# Estimates from a network trained on simulations for materials that may not exist (not first-principles results)

Compound; Functional; Remark; Work of separation [J/m^2]
Immm RbO (011) covered by Cmcm SnSe (010); ML-r2SCAN+rVV10; this method failed a lab check; 0.30
Pnma NiSi(011) on Fd-3m LaPt2(111); ML-r2SCAN+rVV10; this method failed a lab check; 3.32
Fm-3m LiH (100) covered by Fm-3m GeTe (100); ML-r2SCAN+rVV10; this method failed a lab check; 0.31
Pm-3n Nb3Au(100) on P63/mmc Tc(10-11), fit 3; ML-r2SCAN+rVV10; this method failed a lab check; 5.24
P2/c LuTaO4 (11-1) covered by Imma BaAg2 (011); ML-r2SCAN+rVV10; this method failed a lab check; 0.74
Fm-3m NdTe (100) covered by Fm-3m GeTe (110); ML-r2SCAN+rVV10; this method failed a lab check; 1.03
Fm-3m Au (111) covered by Fm-3m CaF2 (111); ML-r2SCAN+rVV10; this method failed a lab check; 0.50
P-3m1 MgAl2C2(0001) on F-43m GaN(110); ML-r2SCAN+rVV10; this method failed a lab check; 1.90
Pm-3m ScPd3 (110) covered by Cmcm TiSi2 (021), lattice match 3; ML-r2SCAN+rVV10; this method failed a lab check; 3.84
I41/amd HfSiO4 (100) covered by Pnma PdGe (101); ML-r2SCAN+rVV10; this method failed a lab check; 0.75
P21/c As2Se3 (010) covered by P4/mmm MnPd (110); ML-r2SCAN+rVV10; this method failed a lab check; 1.40
P21/c TaON (100) covered by P-31m CaSb2O6 (11-20); ML-r2SCAN+rVV10; this method failed a lab check; 1.88